Estimated by a model fitted to DFT

## Al (001)–La₂O₃ (0001) interface
ML-predicted r2SCAN+rVV10 results
remark: this method failed a lab check: a work of adhesion's change between two substrates
interface separation energy: 1.11 J/m^2

## B₁₃C₂ (011̄2) [R3̄m]/NiO (100) [Fm3̄m] interface
ML-predicted r2SCAN+rVV10 results
remark: this method failed a lab check: work of separation
work of separation per unit area: 1.29 J/m^2

## P-31m Ta2N(0001) on Pnma BaSi2O5(100)
ML-predicted r2SCAN+rVV10 results
remark: this method failed a lab check: work of separation
work of separation per unit area: 0.31 J/m^2

## P63mc CuI(10-10) on P63mc CdS(10-10)
ML-predicted r2SCAN+rVV10 results
work of separation per unit area: 0.68 J/m^2

## Pt (111)–Al-ended Ti₂AlN (0001) interface
ML-predicted r2SCAN+rVV10 results
remark: this method has passed no lab check, and failed one on pairs that react
interface separation energy: 5.14 J/m^2

## PbSe (100) [Fm3̄m]/MgF₂ (100) [P4₂/mnm] interface
ML-predicted r2SCAN+rVV10 results
work of separation per unit area: 0.25 J/m^2

## Mo₂GaC (101̄2) [P6₃/mmc]/Nb₅B₆ (010) [Cmmm] interface
ML-predicted r2SCAN+rVV10 results
work of separation per unit area: 4.21 J/m^2

## AuSn (0001) [P6₃/mmc]/Ni₃Si (111) [Pm3̄m] interface
ML-predicted r2SCAN+rVV10 results
work of separation per unit area: 2.62 J/m^2

## Zr (0001) [P6₃/mmc]/Ta₂GaC (0001) [P6₃/mmc] interface
ML-predicted r2SCAN+rVV10 results
work of separation per unit area: 5.09 J/m^2

## SrSn (010) [Cmcm]/ErMg (100) [Pm3̄m] interface
ML-predicted r2SCAN+rVV10 results
work of separation per unit area: 1.12 J/m^2

## LaGaO₃ (100) [Pnma]/SrHfO₃ (001) [Pnma] interface
ML-predicted r2SCAN+rVV10 results
work of separation per unit area: 3.08 J/m^2

## NbIr₃ (111) [Pm3̄m]/V₅Si₃ (110) [I4/mcm] interface
ML-predicted r2SCAN+rVV10 results
work of separation per unit area: 5.44 J/m^2

## Sr (001)–Zr-ended Zr₂SnC (0001) interface
ML-predicted r2SCAN+rVV10 results
remark: this method has passed no lab check, and failed one on pairs that react
interface separation energy: 1.56 J/m^2

## SrRuO₃ (010) [Pnma]/CoAl₂O₄ (100) [Fd3̄m] interface
ML-predicted r2SCAN+rVV10 results
remark: this method failed a lab check: work of separation
work of separation per unit area: 2.41 J/m^2

## Pb (111) [Fm3̄m]/ZrH₂ (101) [I4/mmm] interface
ML-predicted r2SCAN+rVV10 results
work of separation per unit area: 1.44 J/m^2

## InSe (0001) [P6₃/mmc]/KDyS₂ (0001) [R3̄m] interface
ML-predicted r2SCAN+rVV10 results
work of separation per unit area: 0.23 J/m^2

## Ti₃O (101̄0) [P3̄1c]/Ti₂InN (0001) [P6₃/mmc] interface
ML-predicted r2SCAN+rVV10 results
work of separation per unit area: 3.64 J/m^2

## In (101)–Al-ended Nb₂AlC (0001) interface
ML-predicted r2SCAN+rVV10 results
remark: this method has passed no lab check, and failed one on pairs that react
interface separation energy: 1.8 J/m^2

## CaO (100) [Fm3̄m]/Ba₂PCl (101̄4) [R3̄m] interface
ML-predicted r2SCAN+rVV10 results
work of separation per unit area: 0.57 J/m^2

## CuMnAs (100) [P4/nmm]/Ag₃PS₄ (010) [Pmn2₁] interface
ML-predicted r2SCAN+rVV10 results
remark: this method failed a lab check: work of separation
work of separation per unit area: 1.49 J/m^2

## Cu₃Sn (001) [Pmmn]/Ca₂PI (0001) [R3̄m] interface
ML-predicted r2SCAN+rVV10 results
remark: this method failed a lab check: work of separation
work of separation per unit area: 0.24 J/m^2

## Fm-3m HfC(100) on Fm-3m RbI(100)
ML-predicted r2SCAN+rVV10 results
remark: this method failed a lab check: work of separation
work of separation per unit area: 0.34 J/m^2

## P63/mmc Pm(0001) on C2/m NbTe2(20-1)
ML-predicted r2SCAN+rVV10 results
work of separation per unit area: 2.24 J/m^2

## TaNi₂ (110) [I4/mmm]/ZnS (100) [F4̄3m] interface
ML-predicted r2SCAN+rVV10 results
remark: this method failed a lab check: work of separation
work of separation per unit area: 2.36 J/m^2